Rough figures, taken from calculations and perturbed at random.

Question: For a Sn_Hf center in monoclinic HfO₂ (P2₁/c, No. 14), what is the metastable (1-/2-) charge transition level above the VBM in approximate HSE06? Answer: 4.30 eV.
Method: approximate r2SCAN; property: grain boundary segregation energy for the lowest-energy site; structure: a solid solution of palladium in platinum at a temperature of 650 K; value: about -0.40 eV.
System: Fm3̄m DyH₂ (110) on F4̄3m YNiBi (110) (remark: this method failed a lab check: work of separation); functional: approximate r2SCAN+rVV10; work of separation W_sep: about 0.9 J/m^2.
Method: approximate r2SCAN with HSE06 band edges; property: φBp; structure: the Ni₂In₃/AlN (0001̄) interface (remark: this method failed its lab check); value: about 2.03 eV.
Method: approximate PBE0; property: binding energy of the complex for (Ag_Zn-Va_O)•• from Ag_Zn× + Va_O•• (energy cost of separating the pair); structure: a Va_O-Ag_Zn pair in wurtzite ZnO; value: about 0.8 eV.
In this work, the VBO (bottom layer − the top layer) for CdI2 on BiI3 (remark: this method failed a lab check: barrier for holes) at the approximate r2SCAN+rVV10 with HSE06 band edges level is -0.31 eV.
The entry for Al- or In-site Fe at the In₀.₅Al₀.₅As-on-InP(001) interface (areal density 1.43 × 10¹⁴ cm⁻²) records the approximate r2SCAN shift of the VBO and CBO (In₀.₅Al₀.₅As − InP) as -0.03 eV.
Evaluating the φBn for R3̄m Bi₂Te₂S (0001) covered by Pm3̄m ScPt₃ (111) (remark: this method failed a lab check: a barrier's change between two metals on one substrate) with approximate r2SCAN+rVV10 with HSE06 band edges gives about -0.76 eV.
The approximate r2SCAN number for the (1+/0) charge transition level above the VBM of a Li_Al-Be_Al pair in wurtzite AlN is 0.89 eV.
For In on Si's site next to interstitial H in diamond cubic Si (Fd-3m), we find the approximate HSE06 binding energy of the complex for neutral pair from neutral constituents (energy cost of separating the pair) to be about 1.8 eV.
Property: E(Al site, bulk Al₀.₅Ga₀.₅As) − E(main interface site); system: Sn in place of Al or Ga at the interface of Al0.5Ga0.5As on GaAs(001) (1.56×10¹⁴ per cm²); approximate r2SCAN value: 0.1 eV.
What does approximate HSE06 give for the peak energy of the highest guest-atom jump of diffusion of N-site C via N vacancies in hexagonal aluminum nitride AlN (P6₃mc, No. 186, wurtzite, q = 0)? 5.1 eV.
The approximate HSE06 number for the (1+/2-) charge transition level above the VBM of Hf on Al's site next to a vacancy of Al in rhombohedral LaAlO3 (R-3c) (remark: the host may rearrange around Hf_Al–v_Al(+1)) is about 0.89 eV.
Approximate r2SCAN puts the energy of an interstitial in InAs away from the interface, relative to the main interface site for H as an interstitial at the interface of InAs on GaSb(001) (1.33×10¹⁴ per cm²) at about 0.02 eV.
The approximate HSE06 prediction for the metastable (1-/2-) charge transition level below the CBM of F on O's site next to N on O's site in hexagonal La2O3 (P-3m1) is -0.38 eV.
